orthorhombic Hf3TaGa4Sn8 in Ibam, orthorhombic by ML-r²SCAN -> imaginary part of the dielectric constant due to interband transitions at 1.25 eV 44
hexagonal PrCuB in P63/mmc, hexagonal by ML-r²SCAN -> spectral reflectance R(λ) at 633 nm 59 %
YSb2Al in P4mm by ML-r²SCAN -> imaginary part of the dielectric constant due to interband transitions at 0.75 eV 14
orthorhombic Sc3Bi2O in Cmcm, orthorhombic by ML-r²SCAN+rVV10 (remark: probably metallic, and in good metals electrons carry most of the heat) -> minimum lattice thermal conductivity 0.60 W m-1 K-1
MgAl2GeP4 in I-42m by ML-DD-r²SCANH with spin-orbit coupling -> DD-r²SCANH Eg(min. direct) − Eg(fundamental) 0.10 eV
monoclinic CdV3O8 in C2/m, monoclinic by ML-r²SCAN+U -> elastic constant C12 69 GPa
Sr3CuMg2 in Cmmm by ML-r²SCAN -> root-mean-square Fermi velocity 4.9 ×10⁵ m/s
monoclinic Cs2PuCl4F2 in C2/m, monoclinic by ML-r²SCAN+U -> F_vib including zero-point energy at 298 K -49 meV/atom